Rough figures, taken from calculations and perturbed at random.

According to approximate r²SCAN, the barrier to migration in the [0 1 0] direction for interstitial Pd (Pdᵢ) diffusion in aluminium oxide (C2/m, θ-phase, q=0) equals about 0.27 eV.
For diffusion of the Ta_Ir-Vac_Ir complex in iridium (Fm3̄m, fcc), approximate r²SCAN gives the diffusion activation energy as about 3.62 eV.
Estimated n-type Schottky barrier height for Im-3m Fe(100) on I4mm BaSrTi2O6(110) [perovskite (100)] (remark: this method failed a lab check: a barrier's change between two metals on one substrate) (approximate r2SCAN+rVV10 with HSE06 band edges): about 0.96 eV.
In the approximate r²SCAN description of a Be–Cl defect pair (BeGa–ClO) in β-gallia (C2/m), the energy of the lowest-lying structure found with net charge 0 and pair distance 3.55 Å, referenced to the closest pair is about 1.34 eV.
We consider substitutional Cd on the Ga or In site at the In₀.₅Ga₀.₅P/GaAs(001) heterointerface (1.56·10¹⁴ at./cm²), for which the approximate r²SCAN dopant energy in bulk In₀.₅Ga₀.₅P relative to bulk GaAs is about 0.1 eV.
The approximate PBE0 functional places the metastable (0/-) CTL above the VBM for O substituting for N (ON) in 2H-aluminium nitride at about 5.4 eV.
The approximate r²SCAN data give the E_f^vac for diffusion of the Ni_Ti-Vac_Ti complex in titanium (P6₃/mmc, hcp) as 2.2 eV.
Within approximate r2SCAN+rVV10 with HSE06 band edges, the p-type Schottky barrier height for hafnium dodecaboride (100) [Fm3̄m] on Ba₂OTe(001) [P4/nmm] (remark: this method failed a lab check: a barrier's change between two metals on one substrate) comes to about 1.7 eV.
Property: solute segregation energy ΔE_seg referenced to a bulk-like site in Ge; system: Cu as an interstitial at the interface of Ge on Si(001) (1.69×10¹⁴ per cm²) (remark: another sort of site lies lower); approximate r²SCAN value: -0.6 eV.
With approximate r²SCAN, the Eb (C_O⁴⁺ + Hᵢ⁺ ⇌ (C_O-Hᵢ)⁵⁺, > 0 is attractive) for a C–H defect pair (C_O–Hᵢ) in monoclinic gallia (remark: C_O–H_i(+5) may not be converged; the host may rearrange around C_O–H_i(+5)) is about -1.47 eV.
If you need the Ec(InGaZnO₄) - Ec(Al₂O₃) for R3m InGaZnO4(11-20) on R-3c Al2O3(01-12), approximate r2SCAN+rVV10 with HSE06 band edges gives about -4.6 eV.
Turning to In₀.₃₇₅Al₀.₃₇₅Ga₀.₂₅As/GaAs₁₋ₓSbₓ (x = 0.4375) (substrate: InP(001)), the approximate HSE06 + spin-orbit coupling Ec(GaAs₀.₅₆₂₅Sb₀.₄₃₇₅) - Ec(In₀.₃₇₅Al₀.₃₇₅Ga₀.₂₅As) amounts to about 0.0 eV.
Note on cadmium sulfide/magnesium sulfide (substrate: ZnSe(001)): Ev(CdS) - Ev(MgS) with approximate HSE06 + spin-orbit coupling is 1.01 eV.
Question: For a Si–H defect pair (Si_Ga–Hᵢ) in hexagonal gallium(III) nitride, what is the Eb (neutral defects, > 0 is attractive) in approximate HSE06? Answer: 1.56 eV.
Here the (0/-) CTL above the VBM for N vacancy in h-BN (P63/mmc) is given by approximate HSE06 as about 3.78 eV.
